Estimates, from a fitted model

Columns: ML-estimated optical dielectric constant; ML-estimated characteristic Debye temperature [K]
TlInO2 | 5.8, 245
ZrPI | 8.4, 209
Sb0.99Sc0.01F3 | 2.68, 206
La2Sn2O5 | 5.5, 288
Cd8Se7S | 6.1, 186
Cd0.5Zn0.5O | 4.39, 340
BrSb2 | 13.7, 161
Lu2CrBiO6 | 5.1, 377
HgBi0.59Sb1.41Te4 | 32.6, 151
yttrium(III) selenide (Y2Se3) (#11) | 6.5, 245
Yb3AsO7 | 3.57, 398
Al0.95In0.05N | 4.27, 879
Mn3Br7 | 3.88, 164
Lu3Bi5O12 | 5.1, 276
Na3PdF7 | 2.19, 335
Ce2MnFeO6 | 6.0, 422
europium(III) iodide (EuI3) | 5.5, 116
Tl2GePbSe4 | 10.1, 131
FeVSe4 | 14.6, 232
KPS3 | 3.99, 198
K4PdBr6 | 2.88, 149
CuBSe2 | 7.7, 339
CrI2O4 | 4.84, 240
Ir0.06Ru0.94S2 | 13.6, 529